# Neural-network predictions for known or invented materials (not first-principles results)

formula	symmetry	functional	ε_2^inter(0.5 eV)
ScTi2GaBiPt2O9	P4/nmm	ML-r2SCAN	2.58
HGaSn	F-43m	ML-r2SCAN	18.6
Ba2SiTiP4	P2/m	ML-r2SCAN	7.0
La2Rh6Ge	Cm	ML-r2SCAN	85
Y6Zn8Ag17Au36	Immm	ML-r2SCAN	127
BaSrIn4	R-3c	ML-r2SCAN	29.9
Pd2CrSe6	C2/m	ML-r²SCAN+rVV10	22.0
Hf8S3Ag2	Cmmm	ML-r2SCAN	49